Estimates, from a fitted model

# ML-estimated refractive index; ML-estimated bulk modulus [GPa]; ML-estimated atomic volume [Å³]; ML-estimated characteristic Debye temperature [K]; ML-estimated band gap [eV]
ZnK2H4Cl4O2: 1.54, 17.3, 18.28, 225, 6.32
manganese(II) fluorosulfate (#147): 1.50, 27.6, 13.81, 303, 6.10
ScYbO3: 2.03, 177, 12.00, 496, 4.30
Ba2CdH4Cl2O4: 1.72, 36.9, 15.12, 247, 4.75
NaCo0.17Sn1.83O4: 1.89, 127, 12.54, 440, 3.02
Ga2Ba3Ge3O12: 1.76, 87, 15.45, 379, 4.66
GaBe2KO3F2: 1.54, 55, 12.22, 479, 7.11
europium(II) molybdate: 2.14, 89, 13.87, 349, 2.37
Rb2Sn(HO)6: 1.59, 34.7, 11.40, 318, 4.91
GeW3O8: 2.59, 239, 10.66, 467, 1.37
P42/mnm Ag12As2Br4MgO2: 2.63, 53, 20.6, 153, 1.19
CuK2H4Br4O2: 1.72, 16.5, 19.22, 184, 2.63
Sc2O2Se (#164): 2.51, 129, 14.37, 491, 2.73
Rb2SeBr6: 2.29, 16.1, 32.4, 138, 2.05
Cd0.36Mn0.64Te: 2.83, 37.0, 31.1, 165, 1.96
Ag2H8MgS2Se12 (#14): 2.57, 21.1, 19.59, 185, 1.97
GaKTe2: 2.65, 19.9, 32.2, 164, 1.65
Cd0.6Mn0.4Te (#216): 2.72, 37.7, 32.4, 155, 2.03
RbAlTe2O8: 1.77, 71, 14.33, 366, 3.26
Pb2ReDy2O9: 2.35, 105, 14.17, 287, 2.10
Cs2CuH12Se2O14: 1.52, 19.8, 12.41, 247, 3.21
SrS0.9O0.1: 2.11, 57, 26.2, 315, 4.13
N2PdO4: 1.92, 20.6, 13.31, 239, 2.02
Bi5Er3O12: 2.32, 78, 15.75, 283, 2.86
GaTlMg2Se4: 2.54, 36.0, 25.7, 196, 2.25
Sc2Mg3Cl2O5 (#139): 1.84, 96, 13.49, 530, 5.65
MgH4O2F2: 1.41, 33.6, 8.56, 499, 8.81
Ca5As3O12Br: 1.73, 82, 14.29, 425, 5.16
YbNaSi2O6: 1.65, 101, 12.12, 491, 4.12
K2RbI3: 1.66, 11.6, 46.0, 119, 5.74
K2H2C3I2O7F6: 1.58, 16.8, 14.52, 202, 3.81
Zn0.9Y0.1O: 1.96, 136, 12.42, 416, 3.25